Estimated by a model fitted to DFT

P63/m Nb3Te4(10-10) on Fm-3m ScB12(110); ML-predicted r2SCAN+rVV10; work of separation: 2.38 J/m²